Values estimated by a neural network.

crystal, space group, functional, bulk modulus [GPa]
NiSc3SbO8, R-3m, ML-r²SCAN+U, 168
YSc2Pd3, P4/mmm, ML-r2SCAN, 110
Ga₄Sn₈SeS₃, "C2/m, no. 12", ML-r2SCAN, 37.8
NaAcSe₂, "R3̄m, no. 166", ML-r²SCAN+rVV10, 36.3
MgHfPtZn, "P3̄m1, no. 164", ML-r2SCAN, 120
KTlO, C2/m, ML-r2SCAN, 24.4
Rb₂K₂HgP₂, "R3̄m, no. 166", ML-r²SCAN+rVV10, 16.9
Sm2SiO5, Pnma, ML-r2SCAN, 144
NdGd₂FeO₆, "Cmc2₁, no. 36", ML-r2SCAN, 136
MnCrTeO₆, "P2₁2₁2, no. 18", ML-r²SCAN+U, 103
LaEu₃Ta₂Te₁₀Cl₂, "Pmmn, no. 59", ML-r²SCAN+rVV10, 37.5
Pm₄₇Dy₁₆Mg, "Cm, no. 8", ML-r2SCAN, 32.6
Ba8Sn8O21, Pm, ML-r2SCAN, 105
CrC, P63/mmc, ML-PBEsol, 359
NiIr₃, "Fm3̄m, no. 225", ML-r2SCAN, 330
Hf₃S₄, "C2/m, no. 12", ML-r2SCAN, 101
Cr6CoMo6N3, Amm2, ML-r2SCAN, 226
Mo3WB3, P4/nmm, ML-r2SCAN, 328
Y₃AlSe₆, "Cmc2₁, no. 36", ML-r2SCAN, 58
CdZn2Sn3As2P4, I-42d, ML-r2SCAN, 67
NaZn₂InTe₄, "Pmn2₁, no. 31", ML-r2SCAN, 35.6
Nd₂₃Fe₈SbO₄₈, "P1, no. 1", ML-r²SCAN+U, 140
NaBa₃Hf₂Nb₂O₁₂, "R3̄m, no. 166", ML-r²SCAN+rVV10, 177
Li3TlIn2O6, C2/m, ML-r2SCAN, 98
ZnRu₄Be₈, "P6̄, no. 174", ML-r2SCAN, 192
Mg₆PdZn, "I4/mmm, no. 139", ML-r2SCAN, 52
TlRh₃O₆, "Cmcm, no. 63", ML-r2SCAN, 66
CsTaMoSe₂S₂, "Pmm2, no. 25", ML-r²SCAN+rVV10, 48.0
LaNiBi2, P4/mmm, ML-r²SCAN+rVV10, 70
ordered Mg₀.₅Cd₀.₅Se, "P6₃mc, no. 186", ML-r²SCAN+rVV10, 52
NdRh₂Pd₄InB, "P4mm, no. 99", ML-r2SCAN, 164
Rb₂Hf₆P₃Te₆, "P3̄1m, no. 162", ML-r²SCAN+rVV10, 49.3